Surrogate-model predictions

According to ML-predicted r2SCAN+rVV10, a film of K<sub>3</sub>OI(110) on hexagonal cadmium selenide (11-20) has a work of separation per unit area of 0.27 J/m².